Estimates only: a machine-learned model predicted what each named method would give, and no value below is a calculation or measurement. Some random noise has been added.

Applied to silicon with Ga on a host lattice site sitting right next to the Au_i defect, ML-HSE06 gives the pair stabilization energy (energy saved by combining two neutral defects into a neutral complex) as 1.35 eV.
The ML-r2SCAN functional places the segregation energy (final minus initial energy as the dopant leaves the semiconductor interior for the best interface site) for the TaGe2/Si(001) interface with interstitial Mo (remark: an idealized interface) at about -1.4 eV.
Checked the ML-r2SCAN relaxed interfacial work of separation for an interface holding 6.2e14 atoms/cm² of N between Ca(111) and Ti-ended Ti2AlC(0001) (211 MAX structure) (remark: not checked against measurements) and got about 2.2 J/m².
According to ML-r2SCAN+rVV10, the relaxed separation energy per unit area for TaN-ended ε-Fe2N-type Ta2N(-12-11) coated with In(101), with 7.8 atoms of B per square nanometre at the boundary (remark: this method has passed no lab check, and failed one on pairs that react) equals 1.72 J/m2.
The entry for a film of Ta(110) on tetragonal zirconia-type ZrO2(001) with 0.60 ML of Zr at the interface (remark: not checked against measurements) records the ML-r2SCAN work of separation after relaxation as about 2.3 J/m².
Question: For the 1NN complex of Al at a site normally held by Si with a substitutional Be atom in silicon (remark: all defects neutral), what is the pair binding energy in ML-HSE06? Answer: 0.50 eV.
Density functional theory with ML-r2SCAN puts the film-substrate work of separation (including relaxation, with the impurity remaining on the surface where it is more stable) for the interface between Y(0001) and YF3(010) (β-YF3 structure) containing an amount of B equivalent to 1/2 ML (remark: not checked against measurements) at about 0.8 J/m2.
Next is P on the Si sublattice at an interface site in the PdGe (MnP type)/Si(001) stack (remark: an idealized interface), where ML-r2SCAN puts the segregation energy (best interface site versus semiconductor bulk, negative values favour pile-up) at about -0.9 eV.
System: the Nb interstitial attached to a vacancy whose nearest neighbours include four Al in Si (Fd-3m); functional: ML-HSE06; incremental binding energy (separate cluster and interstitial minus the combined complex, all neutral): 1.4 eV.
The table lists the ML-HSE06 binding energy for SiGe containing one In atom in place of a host Ge atom and the W-on-Ge substitution as nearest neighbours (remark: all defects neutral) as 0.5 eV.
Estimated work of separation for Ni(111) on Si3N4(0001) (β-silicon nitride structure) with a sheet density of 6.0e14 Cl atoms per cm² trapped beneath the film (remark: not checked against measurements) (ML-r2SCAN): about 0.1 J/m2.
